Surrogate-model predictions

| formula | space group | case | theory | remark | result |
|---|---|---|---|---|---|
| monoclinic HfO2 | - | B substituting for Hf beside As replacing an O atom | surrogate HSE06 | shallow levels aren't counted | 0/-2 level relative to the VBM 2.95 eV |
| 3C-SiC | - | boron at a carbon site paired with chlorine at a carbon site | ML-HSE06 | shallow levels aren't counted | thermodynamic charge transition level (+2/+1) from the valence band 1.78 eV |
| theta-Al2O3 | C2/m | Cl_i defect and N substituting for O on neighbouring sites | ML-HSE06 | shallow levels aren't counted | ε(+3/+2) − E_V 0.01 eV |
| romarchite (SnO) | - | Ti_Sn-Mn_i complex | estimated HSE06 | shallow levels aren't counted | +3/+2 thermodynamic level (from VBM) 0.16 eV |